A fitted model's guesses for real and hypothetical materials (not simulated directly)

[ML-HSE06 on a learned potential's paths] Ca4Sb2O9 (space group P-3c1), Ca migration by the vacancy mechanism, charge: 2, path: the easiest: migration barrier = 0.9 eV
[ML-r2SCAN on a learned potential's paths] intermetallic IrAg (space group R-3m, No. 166), V_Ir migration, path: the easiest: migration barrier = 2.1 eV
[ML-r2SCAN] TiRu6Si5 (space group Cmmm): ωp = 2.7 eV
[ML-r2SCAN+rVV10 with HSE06 band edges] Bi₂O₂Se (103) [I4/mmm]/InGaP₂ (112) [P-4m2] [zincblende (110)]: valence band step from InGaP₂ to Bi₂O₂Se = -0.5 eV
[ML-r2SCAN+rVV10 with HSE06 band edges] magnesium telluride (MgTe) (space group P6₃mc, No. 186), Fe substitutional on Mg (Fe_Mg) (remark: further charges may be stable): (+/0) donor level above the valence band = 0.7 eV
[ML-HSE06] francium manganese fluoride (Fr₂Mn₃F₈) (space group P-3, No. 147): estimated band gap = 4.4 eV
[ML-r2SCAN] Sn₂Cu₄Zn₇Mg₇Te₂₀ (space group P-1, No. 2), (1-10) facet: ionization energy = 5.0 eV
[ML-r2SCAN with HSE06 band edges] CuCs₂PS₄ (space group Fddd, No. 70), F substitutional on S (F_S) (remark: further charges may be stable): (+/0) donor level above the valence band = 1.3 eV